# Learned estimates of DFT results for real and hypothetical materials

Calculations on trigonal BaCa2Sb2 (P-3m1) with ML-HSE06 hybrid DFT yield a birefringence of 0.040.
With ML-HSE06 hybrid DFT, we obtain for monoclinic Ca2PaP3 (C2/m) a birefringence of 0.263.
With ML-HSE06 hybrid DFT, we obtain for PdMgAs2O7 (P1) a birefringence of 0.150.
With ML-HSE06 hybrid DFT, we obtain for Ba3Th2MoO9 (C2/m) a birefringence of 0.037.